scandium germanide Sc₆Ge (space group P-31m, #162)
functional: ML-r²SCAN
cohesive energy: 4.2 eV/atom